{"compound": "amorphous SiO2/HfO2 with an oxide layer of 50% Gd and 50% Ta", "method": "ML-r2SCAN meta-GGA", "remark": "a learned potential made the glass; this method failed a lab check; the HfO2 is largely crystalline", "shift in threshold voltage [V]": -0.209}
{"compound": "Zr5B3", "space_group": "No. 140", "method": "ML-r2SCAN meta-GGA", "remark": "without LO-TO splitting", "highest optical phonon frequency at Γ [cm-1]": 554}